Machine-learning estimates, not calculations

monoclinic HfO2 [P21/c], substitutional indium on the hafnium sublattice next to phosphorus at a hafnium site / ML-HSE06 (remark: shallow levels aren't counted) / transition level for +2/+1 relative to the VBM: 0.27 eV
4H-SiC, Si on C's site next to Zr on Si's site / ML-estimated HSE06 (remark: shallow levels aren't counted) / ε(+1/0) measured down from the conduction band edge: 2.34 eV
α-Al2O3, one Cr atom in an interstitial position next to P occupying one O site / ML-estimated HSE06 (remark: shallow levels aren't counted) / ε(+2/+1) referenced to the valence band edge: 2.83 eV
α-quartz GeO2 [P3121], Li_Ge-Ta_Ge pair / estimated HSE06 / binding energy of the complex formed via Li_Ge(-3) + Ta_Ge(+1) → Li_Ge–Ta_Ge(-2): 2.51 eV
α-quartz SiO2, one P atom in place of a host Si atom and a single Ge atom replacing Si side by side / surrogate HSE06 / neutral-state association energy: 0.66 eV
wurtzite GaN, Mg occupying one Ga site adjacent to substitutional Hf on the Ga site / ML-HSE06 / binding energy for E_F pinned at the conduction band's bottom: 0.54 eV
wurtzite AlN, nearest-neighbor pair of a Cr_i interstitial and a Ge_Al substitution / ML-HSE06 / binding energy in the neutral charge state: 1.37 eV
beta-Si3N4, nearest-neighbor pair of interstitial K and Sn substituting for Si / ML-HSE06 (remark: shallow levels aren't counted) / -1/-3 level, VBM-referenced: 5.66 eV
beta-Ga2O3 [C2/m], Ta_Ga-H_i pair / estimated HSE06 (remark: shallow levels aren't counted) / position of the +3/+2 level above the VBM: 3 eV
monoclinic ZrO2, Na interstitial adjacent to O at an interstitial site / estimated HSE06 (remark: shallow levels aren't counted) / thermodynamic +2/+1 level above the valence band: 0.72 eV
HfZrO4 [Pc], extra O atom between lattice sites paired with the Ga-on-Zr substitution at nearest-neighbour distance, an ordered alloy / ML-estimated HSE06 / energy released by the reaction Ga_Zr(-1) + O_i(-2) → Ga_Zr–O_i(-3): 0.13 eV
diamond cubic Si [Fd-3m], Sn in place of one Si atom next to a Mn interstitial / surrogate HSE06 / energy gain upon Sn_Si(0) + Mn_i(0) → Sn_Si–Mn_i(0): 0.1 eV